Estimates, from a fitted model

For each compound: ML-estimated enthalpy of formation [eV atom⁻¹]; ML-estimated melting temperature [K]; ML-estimated heat conductivity [W/(m K)]; ML-estimated bulk modulus [GPa]; ML-estimated atomic volume [Å³]
NdH12Br3O6 -1.30 566 1.2 23.6 12.38
CoPt4 -0.05 1725 46 255 14.32
Cs2ReBr6 -1.27 908 0.56 12.8 34.3
PtNa2F6 -2.27 835 1.8 34.1 12.99
MnH2 -0.12 1032 13 73 7.64
SrRu2S6 (P-31m) -0.80 1356 6.4 92 18.37
YbCl -2.06 1278 2.1 33.9 26.8
Ga7C3N3 -0.21 1542 16 155 12.11
AuSb -0.05 720 27 68 23.3
GeC 0.12 2030 536 198 11.92
N2F8CuI4 -0.86 357 0.9 13.0 20.3
CeTa4NbO14 -3.19 1879 2.1 179 12.59
Y2S5O13 -2.04 663 2.3 21.2 15.44
Ag0.9Sb0.1 (Fm-3m) -0.01 1012 58 89 17.84
Pd2Y -0.85 1781 24 127 18.25
Ti2Mg2HfO8 -3.34 1935 3.0 149 11.22
Ga5Mn3 (I4/mmm, No. 139) -0.20 1015 9 86 14.86
PdRb2Br4 -1.41 738 1.0 12.1 37.0
Bi4P2S11 -0.32 964 0.9 31.7 24.1
Nb7.4Ni5.6 -0.21 1662 13 208 14.70
Rh2Na 0.01 1404 29 133 16.43
K3BO3 (P-3c1) -2.20 1086 1.5 38.5 16.93
Pt2Ge3 -0.38 1153 20 147 17.14
ErEuSi2 -0.77 1808 8 71 22.7
CuH8PbO4F6 -1.45 528 1.4 29.3 9.84
Fe2Pb3F12 -2.47 865 1.5 45.0 14.44
Ce2MnFeB14 -0.49 2330 10 198 9.38
K3InN2 -0.10 939 2.8 36.2 22.0
Hf5Si3 -0.85 2824 18 146 18.22
Cr3As -0.25 1603 6.4 126 12.91
As2SO2 -0.94 567 2.1 14.9 18.42
RhFeSr3O6 -2.40 1746 2.2 136 13.38